Estimates for ideal, clean interfaces

| crystal | functional | remark | interfacial work of separation [J m⁻²] |
|---|---|---|---|
| potassium trisulfide (110) with a tetragonal germanium dioxide (100) overlayer | ML-estimated r2SCAN+rVV10 | - | 0.38 |
| gadolinium orthogallate (100) with an iron monosilicide (110) overlayer | ML-estimated r2SCAN+rVV10 | - | 1.43 |
| TaRu(101) with a PrCd(111) overlayer | ML-estimated r2SCAN+rVV10 | - | 2.84 |
| Ir(001) on Hf-ended SrHfO3(010) (orthorhombic perovskite structure) | ML-estimated r2SCAN+rVV10 | this method failed a lab check: a work of adhesion's change between two substrates | 1.8 |
| Pm-3m BaNbO3(100) on P4/mbm YB4(100) | ML-estimated r2SCAN+rVV10 | - | 2.59 |
| barium trisulfide (101) with a lanthanum niobate (22-1) overlayer | ML-estimated r2SCAN+rVV10 | - | 0.97 |
| cadmium germanium arsenide (110) with a CoPt(101) overlayer | ML-estimated r2SCAN+rVV10 | this method failed a lab check: work of separation | 2.11 |
| copper gallium diselenide (101) with a tin(110) overlayer | ML-estimated r2SCAN+rVV10 | this method failed a lab check: work of separation | 0.68 |
| copper indium diselenide (101) with a zirconium ditelluride (0001) overlayer | ML-estimated r2SCAN+rVV10 | this method failed a lab check: work of separation | 0.25 |
| BaCu2O2(001) with a zinc gallium telluride (100) overlayer | ML-estimated r2SCAN+rVV10 | - | 0.62 |
| thulium(10-11) with an Y5Ge3(10-10) overlayer | ML-estimated r2SCAN+rVV10 | - | 2.37 |
| P-3m1 Co2AlSi2(11-20) on Fm-3m Ir(111) | ML-estimated r2SCAN+rVV10 | - | 4.6 |
| trigonal germanium dioxide (10-10) with a calcium hexafluoroplatinate (01-12) overlayer | ML-estimated r2SCAN+rVV10 | - | 1.56 |
| P63mc GaN(0001)A on P63/mmc MoTe2(0001) | ML-estimated r2SCAN+rVV10 | - | 0.54 |
| Rb2PtS2(011) with a rubidium tetrafluoroaluminate (100) overlayer | ML-estimated r2SCAN+rVV10 | - | 0.38 |
| hexagonal molybdenum ditelluride (0001) with a ditantalum nitride (0001) overlayer | ML-estimated r2SCAN+rVV10 | this method failed a lab check: work of separation | 1.58 |
| Fm-3m Co2MnSi(110) on P6/mmm YGa2(10-11) | ML-estimated r2SCAN+rVV10 | - | 2.81 |
| lithium fluoride (100) with a Mo3B2(100) overlayer | ML-estimated r2SCAN+rVV10 | this method failed a lab check: work of separation | 0.9 |
| ZrGeTe4(010) with a titanium trialuminide (112) overlayer | ML-estimated r2SCAN+rVV10 | this method failed a lab check: work of separation | 0.7 |
| InGaP2(112) [zincblende (110)] with a gallium arsenide (110) overlayer | ML-estimated r2SCAN+rVV10 | - | 1.77 |
| Fm-3m KF(100) on Fd-3m CoAl2O4(100) | ML-estimated r2SCAN+rVV10 | - | 0.83 |
| copper gallium diselenide (101) with a TbZn(110) overlayer | ML-estimated r2SCAN+rVV10 | this method failed a lab check: work of separation | 2 |
| SmRh(111) with a BaAg5(0001) overlayer | ML-estimated r2SCAN+rVV10 | - | 2.23 |
| yttrium monoselenide (100) with an AuSn(10-10) overlayer | ML-estimated r2SCAN+rVV10 | - | 1.05 |